Task: estimate the ML-r2SCAN+rVV10 result for Ba3RhP4 (Pnma).
Answer: resistivity–mean free path product along the best axis 29 ×10⁻¹⁶ Ω m²

Q: What does ML-DFT (r2SCAN) give for ZnY4C3 (P63/mmc)?
A: The resistivity–mean free path product along the best axis is 39 ×10⁻¹⁶ Ω m².

Q: What does ML-DFT (r2SCAN) give for Au2Ho7Te2 (No. 12)?
A: The resistivity–mean free path product along the best axis is 17 ×10⁻¹⁶ Ω m².

Task: estimate the ML-r2SCAN+U result for SnSc5Tl6Zn24 (No. 1).
Answer: resistivity–mean free path product along the best axis 18 ×10⁻¹⁶ Ω m²

Q: What does ML-DFT (r2SCAN) give for ZnAuW2 (Immm)?
A: The resistivity–mean free path product along the best axis is 9 ×10⁻¹⁶ Ω m².

Q: What does ML-DFT (r2SCAN) give for MnRu3Al4 (Pmmm)?
A: The resistivity–mean free path product along the best axis is 14 ×10⁻¹⁶ Ω m².

Task: estimate the ML-DFT (r2SCAN) result for Pd12CrY3 (No. 123).
Answer: resistivity–mean free path product along the best axis 17 ×10⁻¹⁶ Ω m²

Task: estimate the ML-DFT (r2SCAN) result for V5W4Cr (P4/mmm).
Answer: resistivity–mean free path product along the best axis 5.6 ×10⁻¹⁶ Ω m²

Q: What does ML-DFT (r2SCAN) give for Au4Cu3Pt (No. 47)?
A: The resistivity–mean free path product along the best axis is 10 ×10⁻¹⁶ Ω m².

Q: What does ML-r2SCAN+rVV10 give for Sr9As3N2 (No. 164)?
A: The resistivity–mean free path product along the best axis is 53 ×10⁻¹⁶ Ω m².

Q: What does ML-DFT (r2SCAN) give for AlZn2Ag9 (No. 123)?
A: The resistivity–mean free path product along the best axis is 10 ×10⁻¹⁶ Ω m².

Q: What does ML-DFT (r2SCAN) give for Ni2Pd7Ca3 (No. 166)?
A: The resistivity–mean free path product along the best axis is 19 ×10⁻¹⁶ Ω m².

Q: What does ML-DFT (r2SCAN) give for Mg41Nd5 (No. 87)?
A: The resistivity–mean free path product along the best axis is 24 ×10⁻¹⁶ Ω m².

Q: What does ML-DFT (r2SCAN) give for Hf4CaC2Bi (P-6m2)?
A: The resistivity–mean free path product along the best axis is 13 ×10⁻¹⁶ Ω m².

Q: What does ML-DFT (r2SCAN) give for InYCa3Si2 (No. 191)?
A: The resistivity–mean free path product along the best axis is 23 ×10⁻¹⁶ Ω m².

Task: estimate the ML-DFT (r2SCAN) result for Ti4AuIr3 (P4/mmm).
Answer: resistivity–mean free path product along the best axis 9 ×10⁻¹⁶ Ω m²

Task: estimate the ML-DFT (r2SCAN) result for ordered InCu3Si0.5Ge0.5 (No. 12).
Answer: resistivity–mean free path product along the best axis 12 ×10⁻¹⁶ Ω m²

Q: What does ML-DFT (r2SCAN) give for PdZr2Ge2 (No. 15)?
A: The resistivity–mean free path product along the best axis is 19 ×10⁻¹⁶ Ω m².

Q: What does ML-DFT (r2SCAN) give for CuNiTaTi (No. 99)?
A: The resistivity–mean free path product along the best axis is 10 ×10⁻¹⁶ Ω m².

Q: What does ML-DFT (r2SCAN) give for Fe6Ta3Mg2LaBa3 (No. 1)?
A: The resistivity–mean free path product along the best axis is 34 ×10⁻¹⁶ Ω m².

Q: What does ML-DFT (r2SCAN) give for Zn2VCr8 (No. 12)?
A: The resistivity–mean free path product along the best axis is 31 ×10⁻¹⁶ Ω m².

Q: What does ML-DFT (r2SCAN) give for Ti2Au2C3 (No. 12)?
A: The resistivity–mean free path product along the best axis is 13 ×10⁻¹⁶ Ω m².

Task: estimate the ML-DFT (r2SCAN) result for Pt8Ir2In4Ca3 (No. 71).
Answer: resistivity–mean free path product along the best axis 16 ×10⁻¹⁶ Ω m²

Task: estimate the ML-DFT (r2SCAN) result for Pt8Pd2V (No. 12).
Answer: resistivity–mean free path product along the best axis 10 ×10⁻¹⁶ Ω m²

Task: estimate the ML-DFT (r2SCAN) result for Ga2CoCa4 (No. 12).
Answer: resistivity–mean free path product along the best axis 21 ×10⁻¹⁶ Ω m²

Task: estimate the ML-DFT (r2SCAN) result for LaScPd2 (R-3m).
Answer: resistivity–mean free path product along the best axis 13 ×10⁻¹⁶ Ω m²

Q: What does ML-DFT (r2SCAN) give for Ba2ScIn8Cu2Sn (Amm2)?
A: The resistivity–mean free path product along the best axis is 20 ×10⁻¹⁶ Ω m².

Task: estimate the ML-DFT (r2SCAN) result for Y2Ir3 (Immm).
Answer: resistivity–mean free path product along the best axis 9 ×10⁻¹⁶ Ω m²

Task: estimate the ML-DFT (r2SCAN) result for Zn7PtSr2 (No. 115).
Answer: resistivity–mean free path product along the best axis 10 ×10⁻¹⁶ Ω m²

Q: What does ML-DFT (r2SCAN) give for Mg2Pt9In (P4/mmm)?
A: The resistivity–mean free path product along the best axis is 8 ×10⁻¹⁶ Ω m².

Q: What does ML-DFT (r2SCAN) give for Al3Be13 (No. 38)?
A: The resistivity–mean free path product along the best axis is 10 ×10⁻¹⁶ Ω m².

Task: estimate the ML-DFT (r2SCAN) result for Ni3MoDy4 (No. 47).
Answer: resistivity–mean free path product along the best axis 11 ×10⁻¹⁶ Ω m²